Machine-learning estimates, not calculations

| crystal | space group | system | functional | remark | result |
|---|---|---|---|---|---|
| 4H-SiC | P6_3mc | F_Si-F_C associate | estimated HSE06 | shallow levels aren't counted | (+1/0) thermodynamic transition level above the valence band edge 1.64 eV |
| MgO | Fm-3m | Ti migration by the vacancy mechanism, rock-salt, on Mg's site, paired with a vacancy of Mg, charge -2 | ML-predicted HSE06 | - | migration barrier 2.42 eV |
| monoclinic ZrO2 | P21/c | F on O's site next to interstitial vanadium (V, which isn't a vacancy) | ML-estimated HSE06 | shallow levels aren't counted | (+4/+3) thermodynamic transition level above the valence band edge 2.15 eV |
| α-Al2O3 | R-3c | K_i-Al_O associate | ML-HSE06 | shallow levels aren't counted | (+4/+2) thermodynamic transition level above the valence band edge 3.25 eV |
| wurtzite GaN | P63mc | interstitial Cl next to interstitial H | ML-estimated HSE06 | - | binding energy ((Cl_i–H_i)^0 from Cl_i^-1 + H_i^+1, positive = bound) 1.45 eV |
| m-HfO2 | - | Fe_i-Cu_i associate | estimated HSE06 | - | binding energy (neutral defects, positive = bound) 0.54 eV |
| ZnO | - | C_Zn-Ba_Zn associate | ML-predicted HSE06 | - | binding energy (neutral defects, positive = bound) 0.88 eV |
| ordered Hf0.5Zr0.5O2 | Pc | Co_i-Te_O associate, ordered alloy | ML-predicted HSE06 | shallow levels aren't counted | (+8/+7) thermodynamic transition level below the conduction band edge 5.35 eV |
| β-Si3N4 | P63/m | interstitial C next to interstitial H | estimated HSE06 | - | binding energy ((C_i–H_i)^+3 from C_i^+2 + H_i^+1, positive = bound) -1.22 eV |
| rutile GeO2 | P4_2/mnm | V_Ge-mediated Ga_Ge diffusion, charge state -5 | ML-r²SCAN | - | migration barrier 2.55 eV |
| bixbyite In2O3 | - | Na_In-Ge_In associate | ML-predicted HSE06 | shallow levels aren't counted | (0/-1) thermodynamic transition level above the valence band edge 0.82 eV |
| alpha-quartz SiO2 | P3221 | Y on Si's site next to Zr on Si's site | ML-estimated HSE06 | - | binding energy (Fermi level at the valence band maximum, positive = bound) 0.59 eV |
| molybdenite (MoS2) | P6_3/mmc | Al_Mo-Al_Mo associate | ML-estimated HSE06 | shallow levels aren't counted | (-2/-3) thermodynamic transition level above the valence band edge 0.84 eV |
| β-Ga2O3 | C2/m | V_O-mediated Si_O diffusion, charge state 0 | estimated r²SCAN | - | migration barrier 2.9 eV |
| zinc-blende Si0.5Ge0.5 | - | Sb_Si-In_Ge associate, ordered alloy | ML-estimated HSE06 | - | binding energy (Fermi level at the valence band maximum, positive = bound) 0.5 eV |